Estimates from a network trained on simulations for materials that may not exist (not calculations):

compound & space group & theory & result \\
\hline
AlCu4Sn2Ge5Rh4 & P4/mmm & ML-r²SCAN & states at Fermi level with spin-orbit coupling 0.316 per eV per atom \\
C3 Cr4 Nb2 & Amm2, orthorhombic & ML-r²SCAN & interband ε2 (5 eV) 12.5 \\